Estimates for ideal, clean interfaces

compound  functional  remark  work of interfacial separation [J/m²]
α-Ga(001)/hexagonal YB2(11-20)  estimated r2SCAN+rVV10  -  2.42
cubic ZrB12(110)/hexagonal V2AlC(0001)  estimated r2SCAN+rVV10  -  5.16
hexagonal WB2(0001)/cubic CoGa(110)  estimated r2SCAN+rVV10  -  4.65
orthorhombic BiVO4(010)/orthorhombic MgGeN2(100)  estimated r2SCAN+rVV10  -  1.32
Pnma NiSi(111) on Fm-3m SnTe(100)  estimated r2SCAN+rVV10  this method failed a lab check: work of separation  1.68
cubic HoTe(100)/hexagonal Hf(10-11)  estimated r2SCAN+rVV10  -  1.99
cubic Ti2C(100)/tetragonal Bi2OS2(001)  estimated r2SCAN+rVV10  this method failed a lab check: work of separation  2.48
hexagonal ScTe(10-10)/β-YSF(0001)  estimated r2SCAN+rVV10  this method failed a lab check: work of separation  0.85
cubic KCl(100)/SiO2(001) [I-42d]  estimated r2SCAN+rVV10  -  0.68
orthorhombic W2C(010)/trigonal TiSe2(0001)  estimated r2SCAN+rVV10  -  1.74
monoclinic CoGe(100)/TiSi2(010) [Cmcm]  estimated r2SCAN+rVV10  -  3.57
cubic ScAl3(110)/tetragonal AlInAs2(001) [zincblende (100)]  estimated r2SCAN+rVV10  this method failed a lab check: work of separation  1.66